According to ML-r²SCAN, TiNi$_{4}$Ag [F$\bar{4}$3m, cubic] has a daylight transmittance of a 10 nm film of 20.7 %.
According to ML-HSE06, magnesium selenide [Ima2, orthorhombic] has a linear birefringence of 0.012.
At the ML-r²SCAN level, CaCuAu$_{11}$ [C2/m, monoclinic] shows a reflectivity at 650 nm of 72.2 %.
According to ML-r²SCAN, Co10BSb4 [R-3m] has a reflectivity at 650 nm of 53.8 %.